ML estimates (not simulated directly)

ML-r²SCAN+U+rVV10 run on Tl2Ca3Cl8 (C2/m) finished: hole effective mass mp* = 2.59 m_e
ML-r²SCAN+U run on Sr3Sb2Mo6O24 (I41md) finished: hole effective mass mp* = 11.5 m_e
ML-r²SCAN+rVV10 run on Zn3Sn2S3O4 (P321) finished: hole effective mass mp* = 1.77 m_e
ML-r²SCAN+rVV10 run on Li2TaNbO4 (Amm2) finished: hole effective mass mp* = 0.67 m_e
ML-r²SCAN+rVV10 run on CdCON2H4Cl2 (P-1) finished: hole effective mass mp* = 3.9 m_e
ML-r²SCAN+rVV10 run on Ba4ZnCdAs2Br6 (P2/c) finished: hole effective mass mp* = 1.20 m_e
ML-r2SCAN run on Ir2P2Se7 (C2/c) finished: hole effective mass mp* = 1.20 m_e
ML-r²SCAN+rVV10 run on Al2Ga6Hg3Os3Cl30 (C2/c) finished: hole effective mass mp* = 16.2 m_e